Estimates, from a fitted model

Columns: ML-estimated Debye characteristic temperature [K]; ML-estimated polycrystalline shear modulus [gigapascals]; ML-estimated formation enthalpy [eV atom⁻¹]; ML-estimated linear expansion coefficient [10⁻⁶/K]
HfPtC [Pnma]: 343 106 -0.83 7.3
La3Al12Ru4: 387 64 -0.62 11
AlRhCuFeP: 335 72 -0.56 11
Lu0.24Sc0.76MnSi: 436 72 -0.66 12
NiAl2La2: 266 29.4 -0.51 14
ScB2C2: 827 111 -0.54 9
Zn2Ti2GeSiO10: 533 60 -2.61 7.5
Ti2.5Ni2Sn0.5 intermetallic: 359 55 -0.45 11